Estimated by a model fitted to DFT

surrogate r²SCAN+rVV10 gives a Pd3B(001)/Ti2O(01-11) stack a work of separation of 3.38 J m⁻².

surrogate r²SCAN+rVV10 predicts that a Pt3Si(10-1)/RuP2(010) stack (remark: this method failed a lab check: work of separation) has a work of separation of 2.57 J m⁻².

surrogate r²SCAN+rVV10 predicts that a Ba2ZnN2(001)/RuSb2(101) stack has a work of separation of 0.94 J m⁻².

surrogate r²SCAN+rVV10 gives an YCu5(10-10)/InOF(100) stack (remark: this method failed a lab check: work of separation) a work of separation of 3.57 J m⁻².

surrogate r²SCAN+rVV10 predicts that a bcc W(111)/AlGaAs2(100) [zincblende (110)] stack (remark: this method failed a lab check: work of separation) has a work of separation of 2.67 J m⁻².

surrogate r²SCAN+rVV10 gives an Y2C(0001)/CsAgO(110) stack (remark: this method failed a lab check: work of separation) a work of separation of 2.62 J m⁻².

surrogate r²SCAN+rVV10 predicts that Pna21 MgGeN2(010) on Fm-3m MgO(100) has a work of separation of 0.87 J m⁻².

surrogate r²SCAN+rVV10 gives a RbDyO2(10-14)/Ba2ZnSb2(110) stack a work of separation of 0.58 J m⁻².

surrogate r²SCAN+rVV10 gives a Ba2CaWO6(112)/ZnGa2O4(110) stack a work of separation of 1.57 J m⁻².

surrogate r²SCAN+rVV10 gives a Ti3O(10-11)/Pd7Se4(010) stack a work of separation of 4.58 J m⁻².

surrogate r²SCAN+rVV10 gives a MgPd(110)/NaF(100) stack (remark: this method failed a lab check: work of separation) a work of separation of 0.43 J m⁻².

surrogate r²SCAN+rVV10 gives a HoS(100)/SiS2(010) stack (remark: this method failed a lab check: work of separation) a work of separation of 0.66 J m⁻².

surrogate r²SCAN+rVV10 gives P4/mmm MnPd(110) on Pm-3n Nb3Sn(110) a work of separation of 3.61 J m⁻².

surrogate r²SCAN+rVV10 gives a Ni3C(01-12)/TlI(010) stack (remark: this method failed a lab check: work of separation) a work of separation of 1.59 J m⁻².

surrogate r²SCAN+rVV10 gives a Ti3AlN(111)/Pd(111) stack a work of separation of 5.31 J m⁻².

surrogate r²SCAN+rVV10 predicts that a Cr(110)/Ta6S(100) stack has a work of separation of 3.5 J m⁻².

surrogate r²SCAN+rVV10 gives Ir(111) on an AlPO4(10−12) (berlinite type) substrate (remark: this method failed a lab check: a work of adhesion's change between two substrates) a work of separation of 0.83 J m⁻².

surrogate r²SCAN+rVV10 gives a RuO2(110)/CoSi(110) stack a work of separation of 2.57 J m⁻².

surrogate r²SCAN+rVV10 gives a TaRuSb(100)/PbS(110) stack a work of separation of 1.59 J m⁻².

surrogate r²SCAN+rVV10 gives CuPd(110) on a Mo2C(101) (ζ-Fe2N type) substrate (remark: this method has passed no lab check, and failed one on pairs that react) a work of separation of 3.54 J m⁻².

surrogate r²SCAN+rVV10 predicts that Pm-3m SrTl(100) on Pm-3m TmIn3(100) has a work of separation of 1.48 J m⁻².

surrogate r²SCAN+rVV10 gives a TaB2(10-12)/Ta3Al2C(100) stack a work of separation of 4.35 J m⁻².

surrogate r²SCAN+rVV10 gives Al3Sc(111) on SiC(10−10) (4H structure) (remark: this method failed its lab check) a work of separation of 2.98 J m⁻².

surrogate r²SCAN+rVV10 predicts that a PdAs2(100)/δ-NbN(100) stack has a work of separation of 1.71 J m⁻².